ML-r2SCAN gives triclinic Bi4O12Sb2Te (P1) a mean lattice thermal conductivity with one isotope of each element at 300 K by the Boltzmann equation in r2SCAN of 1.4 W/(m K).

ML-LDA gives a tetragonal Ti2Zr(0 0 1) slab (I4/mmm) a work function of 3.7 eV.

ML-r²SCAN+rVV10 gives monoclinic Mg2Nb3O32P9 (C2/c) a mean lattice thermal conductivity with one isotope of each element at 300 K by the Boltzmann equation in r2SCAN of 1.8 W/(m K).

ML-r2SCAN gives the (110) surface of Mg3BeIn8Te16 (P-4) a surface energy of 0.4 J/m².

ML-HSE06 gives the point defect N_O in trigonal O2SY2 (P-3m1) (remark: further charges may be stable) a transition level above valence band (0/-1) of 1.1 eV.

ML-r2SCAN gives monoclinic InLi2Nb3O12Sr2 (P2_1/c) a hole mass of 5 m_e.

ML-r²SCAN+rVV10 predicts that amorphous Si58Y27Zr15 oxynitride with 5% N (remark: a learned potential made the glass) has a Young's modulus of 93 GPa.

ML-r²SCAN+rVV10 predicts that non-crystalline Sc0.56La0.44O1.5 (remark: a learned potential made the glass) has a formation energy of -3.8 eV/atom.

ML-r2SCAN predicts that orthorhombic CuMgPd14 (Amm2) has an estimated band gap of 0.0 eV.

ML-r²SCAN with hybrid band edges gives the a-Al0.6Mg0.4O1.3/GaN insulator-semiconductor interface (remark: a learned potential made the glass; this method failed a lab check) an electron barrier of 2.0 eV.

ML-r2SCAN gives SrCaY4S8 (R3m) a bulk modulus of 58 GPa.

ML-r2SCAN gives a monoclinic CuMgSr(4 0 1) slab (C2/m) a surface energy of 0.6 J/m².

an ML model of a dielectric-dependent hybrid+SOC predicts that KTa0.5Nb0.5O3/Y0.5Bi0.5ScO3, pseudomorphic on KTaO3(001) (remark: this method failed a lab check) has a hole barrier from the first layer into the second of -0.8 eV.

ML-r2SCAN predicts that rhombohedral As4FePPr2Pt4 (R-3m) has a plasma frequency of 2.7 eV.

ML-r²SCAN on a learned potential's paths predicts that cobalt vacancy diffusion in orthorhombic Co2Ni (Immm) (path: the easiest) has a migration barrier of 1.0 eV.

ML-HSE06 predicts that rhombohedral Se8TiTl3Zr3 (R-3m) has an estimated band gap of 0.0 eV.